Predictions of a model fitted to DFT for possibly hypothetical materials (not calculations):

When Ti2Co3Pt3 [Pmmm] is calculated with ML-DFT (r2SCAN), the plasma frequency along the direction where it is lowest is 3.04 eV.